Rough figures, taken from calculations and perturbed at random

BN, interstitial W atom with charge +2, zinc-blende | approximate HSE06 | long-range migration barrier (in all three dimensions) 1.86 eV
SrTiO3 (I4/mcm), interstitial Au atom in the +1 charge state, tetragonal | approximate r2SCAN | activation energy for migration (in all three dimensions) 2.11 eV
ZrSiO4 (I41/amd), interstitial Ti diffusion, zircon-type, charge +2, unpaired electrons: 2 | approximate HSE06 | long-range migration barrier (along [0 0 1]) 0.55 eV
germanium, 0 state of vacancy-mediated O_Ge (V_Ge partner) | approximate r2SCAN (remark: At the lowest form or the saddle a carrier is only weakly bound, and spreads over much of the supercell) | migration enthalpy (in all three dimensions) 0.92 eV